Estimated by a model fitted to DFT

When a defect pair of a substitutional barium impurity at the carbon site and a substitutional germanium impurity at the silicon site in 4H-carborundum is calculated with surrogate hybrid DFT (HSE06), the pair binding energy for p-type limit, EF = Ev (> 0 is attractive) is 0.31 eV.
We ran ML-predicted hybrid DFT (HSE06) on a defect pair of the iron interstitial and the sodium interstitial in quartz (silicon(IV) oxide) [P3221] and found that its pair binding energy for Fe_i^{×} + Na_i′ ⇌ (Fe_i–Na_i)′ (> 0 is attractive) is 0.88 eV.
We ran ML-estimated hybrid DFT (HSE06) on a defect pair of a substitutional gallium impurity at the indium site and the oxygen vacancy in bixbyite diindium trioxide and found that its pair binding energy for Ga_In^{×} + V_O^{••} ⇌ (Ga_In–V_O)^{••} (> 0 is attractive) is 0.49 eV.
When a defect pair of a substitutional carbon impurity at the aluminum site and the iron interstitial in sapphire (aluminum(III) oxide) is calculated with surrogate hybrid DFT (HSE06), the pair binding energy for C_Al′ + Fe_i^{•} ⇌ (C_Al–Fe_i)^{×} (> 0 is attractive) is 3.15 eV.